Neural-network predictions for known or invented materials (not first-principles results)

Task: estimate the ML-DD-r2SCANH with spin-orbit coupling result for PZT 40/60 [#8].
Answer: predicted energy gap 3.74 eV